Surrogate-model predictions

{"compound": "RbLaO2(0001)/CaPtO3(010) interface", "method": "surrogate r2SCAN+rVV10", "interface separation energy [J/m^2]": 1}
{"compound": "Cr(110)/RuSi(110)", "method": "surrogate r2SCAN+rVV10", "remark": "this method has passed no lab check, and failed one on pairs that react", "work of interfacial separation per unit area [J/m^2]": 4.48}
{"compound": "FeAl6(001)/RbHoSe2(0001) interface", "method": "surrogate r2SCAN+rVV10", "remark": "this method failed a lab check: work of separation", "interface separation energy [J/m^2]": 0.25}
{"compound": "Nb3Pt(110)/Ho2O3(110) interface", "method": "surrogate r2SCAN+rVV10", "remark": "this method failed a lab check: work of separation", "interface separation energy [J/m^2]": 2.54}
{"compound": "Li(111)/TiTc(111) interface", "method": "surrogate r2SCAN+rVV10", "interface separation energy [J/m^2]": 2.32}
{"compound": "R-3m B6P(01-12) on R-3 CaPdF6(01-12)", "method": "surrogate r2SCAN+rVV10", "interface separation energy [J/m^2]": 5.3}
{"compound": "ThN(100)/Ti(0001) interface", "method": "surrogate r2SCAN+rVV10", "interface separation energy [J/m^2]": 2.96}
{"compound": "TbZn(111)/CoGa3(111) interface", "method": "surrogate r2SCAN+rVV10", "interface separation energy [J/m^2]": 2.87}